The following values are all machine-learning estimates of the named functional's results, rather than calculations or measurements. Some random noise has been added.

What does ML-r²SCAN give for the dopant segregation energy (positive if the dopant prefers the semiconductor interior to every interface site) of the Zr_i defect at the interface between Mg (hcp) and Si (111) (remark: an idealized interface)? about -0.86 eV.
The ML-HSE06 functional places the binding energy (positive means attraction) for neutral pair from neutral constituents for a Mn–Pt defect pair (Mn<sub>In</sub>–Pt<sub>In</sub>) in bixbyite In<sub>2</sub>O<sub>3</sub> (Ia-3) at about -0.1 eV.
Evaluating the segregation energy (final minus initial energy as the dopant leaves the semiconductor interior for the best interface site) for an extra vanadium atom between lattice sites sitting between the Zn film and the Ge (100) surface (remark: an idealized interface) with ML-r²SCAN gives about -2.5 eV.
We consider the Pd2Si/SiGe (110) interface with the N_i defect (remark: an idealized interface), for which the ML-r²SCAN segregation energy is about -0.79 eV.
For a layer of Bi (0001) on a substrate of PtSi (111) (MnP type) with hydrogen at 2.29 monolayer coverage sandwiched between them (remark: not checked against measurements), the ML-r²SCAN relaxed work of separation is 0.22 J m⁻².
Evaluating the segregation energy for a single zinc atom replacing Si located at the Si (100)/amorphous Si0.9Ge0.1O2 boundary (remark: an idealized interface; a learned potential made the glass) with ML-r²SCAN gives -0.7 eV.
Result for PtSi (011) (MnP type) covered first with sulfur at a coverage of 1/2 ML and then with TiN (001) (remark: not checked against measurements), ML-r²SCAN level, relaxed separation energy per unit area: about 0.9 J m⁻².
For an extra iron atom between lattice sites held at the In2V complex in diamond cubic Si, the trapping energy (energy released when the neutral cluster binds one more neutral interstitial) expected from ML-HSE06 is 1.78 eV.
For a defect pair of a Mg substitutional on Ge and a Sb substitutional on O (MgGe–SbO) in quartz-type GeO$_{2}$, the ML-HSE06 association energy for neutral defects (positive = bound) is 5.3 eV.
The ML-HSE06 E_bind (neutral pair from neutral constituents, isolated defects minus complex) for the beryllium–chromium complex (Be_Ge–Crᵢ) in zinc-blende Si₀.₅Ge₀.₅ (an ordered alloy) is 2.2 eV.
Method: ML-HSE06; property: association energy for neutral defects (energy released on pairing); structure: substitutional B on the Be site paired with substitutional H on the O site (B_Be–H_O) in wurtzite BeO (P6_3mc, no. 186); value: 4.0 eV.
This section concerns a dopant-vacancy complex of composition BBe3V in silicon-I, whose total complex binding energy (summed formation energies of the neutral constituents minus that of the neutral cluster) in ML-HSE06 is 5.0 eV.
Evaluating the interface segregation energy (lowest-energy interface site minus semiconductor bulk site) for the P_Si substitutional defect at the interface between V3Sn and Si (110) (remark: an idealized interface) with ML-r²SCAN gives -1.3 eV.
Modelling one gold atom in an interstitial position placed at the TiAl (L10)-on-SiGe (110) interface (remark: an idealized interface) with ML-r²SCAN, one finds that the segregation energy (negative when the best interface site is more stable than a site inside the semiconductor) is -2.29 eV.
